Within ML-r2SCAN+rVV10 with HSE06 band edges, P2/c GdTaO4(001) on Fm-3m SrO(100), fit 2 (remark: 4f levels left out) is found to have a VBM of GdTaO<sub>4</sub> relative to SrO of -1.42 eV. Within ML-r²SCAN, ScNbO<sub>4</sub> (scandium niobate) [P2/c, monoclinic] is found to have a K<sub>0</sub> of 183 GPa.